Surrogate-model predictions (not first-principles results):

When Mg₃In₂Bi(113) surface (space group P4/mmm, No. 123) is calculated with ML-r²SCAN, the ΔE_ads(H₂O) at the r²SCAN level is -0.68 eV. We ran ML-r²SCAN on Au₅Co₂₄(110) surface (space group I4̄3m, No. 217) and found that its sulfur adsorption energy calculated with the r²SCAN functional is -2.04 eV. We ran an ML model of the study of adsorption in HSE06+D4 (starting from r²SCAN's structures) on LaRu₁₀As₆(100) surface (space group Pnma, No. 62) and found that its ΔE_S* (HSE06+D4) is -2.25 eV. We ran ML-RPBE on Cu₂₁Ag₁₉(001) surface (space group P1, No. 1) and found that its RPBE-calculated hydrogen adsorption energy ΔE_H* is 0.03 eV. When GaPSe₂S₂(011) surface (space group P222, No. 16) is calculated with ML-RPBE, the RPBE-calculated hydrogen adsorption energy ΔE_H* is 0.64 eV. We ran ML-RPBE on the (201) surface of Pd4Pt2SnSi2 (space group Pm) and found that its RPBE-calculated oxygen adsorption energy ΔE_O* is 0.43 eV. We ran an ML model of the study of adsorption in HSE06 (starting from r²SCAN+rVV10's structures) on ThFe₃Co₂(303̄1) surface (space group P6/mmm, No. 191) and found that its HSE06 ΔE_ads(C) is 1.31 eV. When Cr₂InSi₃C₃(201̄) surface (space group Cm, No. 8) is calculated with ML-RPBE, the RPBE-calculated hydrogen adsorption energy ΔE_H* is -0.33 eV. When Sr₂Al₃GaSn₄(100) surface (space group C2/m, No. 12) is calculated with ML-RPBE, the RPBE-calculated oxygen adsorption energy ΔE_O* is -1.27 eV. When the (113) surface of YSc2ZnN (space group P4/mmm) is calculated with an ML model of the study of adsorption in HSE06 (starting from r²SCAN's structures), the HSE06 ΔE_ads(O) is -3.40 eV. We ran an ML model of the study of adsorption in HSE06+D4 (starting from r²SCAN's structures) on the (001) surface of BaPbCr2O5 (space group P2) and found that its ΔE_H* (HSE06+D4) is -0.29 eV. We ran ML-r²SCAN on V₄Ga₉Ge₁₁As₉(011̄2) surface (space group R3̄, No. 148) and found that its ΔE_ads(OH) at the r²SCAN level is -0.75 eV. We ran ML-RPBE on the (112) surface of La4Mg3 (space group I4/mmm) and found that its DFT-RPBE CO adsorption energy is -1.90 eV. When the (001) surface of RuPd (space group Pmma) is calculated with ML-RPBE, the RPBE-calculated chlorine adsorption energy ΔE_Cl* is -0.52 eV. We ran ML-RPBE on CuPdTe(001) surface (space group P4/nmm, No. 129) and found that its RPBE-calculated hydrogen adsorption energy ΔE_H* is 0.78 eV. We ran ML-RPBE on the (10-12) surface of LaYIn (space group P63/mmc) and found that its RPBE-calculated sulfur adsorption energy ΔE_S* is -3.33 eV. We ran ML-RPBE on AgAu₄Zn₈(102) surface (space group Pmm2, No. 25) and found that its RPBE-calculated nitrogen adsorption energy ΔE_N* is 1.12 eV. When the (001) surface of DyAl3 (space group Imma) is calculated with ML-r²SCAN, the ΔE_ads(CO) at the r²SCAN level is -1.38 eV. We ran ML-r²SCAN on the (211) surface of ScAs (space group Fm-3m) and found that its hydrogen adsorption energy calculated with the r²SCAN functional is 0.36 eV. When Mn₂Al₆Zn₃Pt(010) surface (space group Cm, No. 8) is calculated with an ML model of the study of adsorption in HSE06+D4 (starting from r²SCAN+rVV10's structures), the ΔE_H* (HSE06+D4) is -0.37 eV. We ran ML-r²SCAN on AsBi₂(100) surface (space group Pa3̄, No. 205) and found that its ΔE_ads(CO) at the r²SCAN level is -0.19 eV. We ran ML-r²SCAN on SiPdSb(116) surface (space group I4₁md, No. 109) and found that its hydrogen adsorption energy calculated with the r²SCAN functional is -0.31 eV. We ran ML-RPBE on Pd₂Ni₇Si₃(101) surface (space group P4/mmm, No. 123) and found that its RPBE-calculated hydrogen adsorption energy ΔE_H* is -0.57 eV. When the (111) surface of NiIrSn (space group F-43m) is calculated with ML-r²SCAN, the ΔE_ads(H₂O) at the r²SCAN level is -0.54 eV. We ran ML-r²SCAN on BaAg₂Ga(0001) surface (space group R3̄m, No. 166) and found that its hydrogen adsorption energy calculated with the r²SCAN functional is -0.47 eV. When YCaSnSi(010) surface (space group Cmcm, No. 63) is calculated with an ML model of the study of adsorption in HSE06 (starting from r²SCAN+rVV10's structures), the energy of adsorption of CO from the Heyd–Scuseria–Ernzerhof (HSE06) functional is -0.80 eV. When the (301) surface of Pt5Ni4 (space group I4/mmm) is calculated with an ML model of the study of adsorption in HSE06+D4 (starting from r²SCAN's structures), the ΔE_O* (HSE06+D4) is 0.54 eV. We ran an ML model of the study of adsorption in HSE06 (starting from r²SCAN's structures) on the (110) surface of ZnSnAs2 (space group I-42d) and found that its energy of adsorption of CO from the Heyd–Scuseria–Ernzerhof (HSE06) functional is -0.33 eV. We ran an ML model of the study of adsorption in HSE06 (starting from r²SCAN's structures) on the (112) surface of LaSbO4 (space group Cmme) and found that its energy of adsorption of OH from the Heyd–Scuseria–Ernzerhof (HSE06) functional is 1.21 eV. We ran an ML model of the study of adsorption in HSE06+D4 (starting from r²SCAN's structures) on Sr₃Ga₂(111) surface (space group C2/c, No. 15) and found that its ΔE_H* (HSE06+D4) is -0.76 eV. When Hf₄NiGa(211) surface (space group P4/mcc, No. 124) is calculated with an ML model of the study of adsorption in HSE06+D4 (starting from r²SCAN's structures), the CO adsorption energy (HSE06+D4) is -3.52 eV. When YGa(011) surface (space group Cmcm, No. 63) is calculated with ML-r²SCAN, the nitrogen adsorption energy calculated with the r²SCAN functional is -1.72 eV.